Estimated by a model fitted to DFT

ZnGaInO4 (P2/m), Li-Re pair (Li_{Zn}–Re_{Zn}), an ordered alloy by ML-predicted HSE06 → binding energy (positive if they attract) (Fermi level at the conduction band's bottom) 0.5 eV
wurtzite ZnO, Ta-Zn pair (Ta_{Zn}–Zn_{i}) by surrogate HSE06 → binding energy (positive if they attract) (Ta_Zn(+3) + Zn_i(+2) → Ta_Zn–Zn_i(+5)) -2.31 eV
diamond cubic Si (Fd-3m), Mg-Li pair (Mg_{Si}–Li_{i}) by estimated HSE06 → binding energy (positive if they attract) (Mg_Si(0) + Li_i(+1) → Mg_Si–Li_i(+1)) 0.53 eV
ZrSiO4 (I41/amd), Al-Y pair (Al_{Si}–Y_{Zr}) by ML-HSE06 → binding energy (positive if they attract) (Fermi level at the valence band's top) 0.34 eV
monoclinic HfO2, In-Na pair (In_{Hf}–Na_{Hf}) by ML-HSE06 → binding energy (positive if they attract) (In_Hf(0) + Na_Hf(+1) → In_Hf–Na_Hf(+1)) 0.63 eV
α-quartz SiO2 (P3221), I on O's site next to Zr on Si's site by ML-predicted HSE06 → binding energy (positive if they attract) (I_O(+1) + Zr_Si(0) → I_O–Zr_Si(+1)) 0.71 eV
rutile SnO2 (P42/mnm), Ca-N pair (Ca_{Sn}–N_{O}) by estimated HSE06 → binding energy (positive if they attract) (Ca_Sn(-1) + N_O(+4) → Ca_Sn–N_O(+3)) 3.98 eV
β-Si3N4 (P63/m), Hf-Zn pair (Hf_{Si}–Zn_{Si}) by ML-predicted HSE06 → binding energy (positive if they attract) (Hf_Si(-1) + Zn_Si(-2) → Hf_Si–Zn_Si(-3)) -0.85 eV
ZB GaAs, N-W pair (N_{As}–W_{Ga}) by surrogate HSE06 → binding energy (positive if they attract) (N_As(0) + W_Ga(+1) → N_As–W_Ga(+1)) 0.48 eV
rutile TiO2, Se-vacancy pair (Se_{O}–V_{O}) by ML-HSE06 → binding energy (positive if they attract) (Se_O(0) + v_O(+2) → Se_O–v_O(+2)) 0.44 eV
2H-WSe2, Ti-O pair (Ti_{W}–O_{i}) by ML-estimated HSE06 → binding energy (positive if they attract) (Ti_W(0) + O_i(0) → Ti_W–O_i(0)) 0.59 eV
α-quartz GeO2 (P3121), Ni on Ge's site next to Ti on Ge's site by surrogate HSE06 → binding energy (positive if they attract) (Ni_Ge(-2) + Ti_Ge(0) → Ni_Ge–Ti_Ge(-2)) 0.21 eV
wurtzite GaN (P63mc), Cd-Nb pair (Cd_{Ga}–Nb_{Ga}) by ML-predicted HSE06 → binding energy (positive if they attract) (between neutral defects) 2.92 eV
α-SnO, K-Si pair (K_{Sn}–Si_{Sn}) by surrogate HSE06 → binding energy (positive if they attract) (K_Sn(-1) + Si_Sn(0) + h⁺ → K_Sn–Si_Sn(0)) 0.43 eV
HfSiO4 (I41/amd), Ga on Hf's site next to interstitial Be by ML-estimated HSE06 → binding energy (positive if they attract) (Fermi level at the conduction band's bottom) 0.3 eV
C-type Y2O3, Cl-Sr pair (Cl_{O}–Sr_{Y}) by ML-predicted HSE06 → binding energy (positive if they attract) (Cl_O(+1) + Sr_Y(0) → Cl_O–Sr_Y(+1)) 0.62 eV